crystal; theory; remark; work of separation [J/m²]
cubic V3Sb(100)/ferroelectric orthorhombic HfO2(100); ML-r2SCAN+rVV10; this method failed a lab check; 2.43
cubic GaSb(110)/hexagonal CaAgAs(10-10); ML-r2SCAN+rVV10; this method failed a lab check; 1.18
L12 CuAu3(110)/cubic TiC(100); ML-r2SCAN+rVV10; this method failed a lab check; 2.29
orthorhombic Co2Si(101)/β-Mg2V2O7(001); ML-r2SCAN+rVV10; this method failed a lab check; 1.26
cubic Ir(100)/c-BN(110); ML-r2SCAN+rVV10; this method failed a lab check; 2.48
hexagonal LaCu2(10-11)/cubic YN(100); ML-r2SCAN+rVV10; this method failed a lab check; 1.46
cubic V3Sb(110)/hexagonal C(0001), coincidence cell 2; ML-r2SCAN+rVV10; this method failed a lab check; 1.78
P3m1 CuScS2(11-20) on Pm-3n V3Si(100); ML-r2SCAN+rVV10; this method failed a lab check; 2.49